{"formula": "LiClO3", "sg": "No. 19", "case": "(100)-oriented surface, from the bulk band edges", "xc": "ML-r2SCAN+rVV10", "ionization potential (IP) [eV]": 7.68}
{"formula": "BaZn2P2", "sg": "P-3m1", "xc": "ML-r2SCANh", "formation energy from the elements [eV atom⁻¹]": -0.83}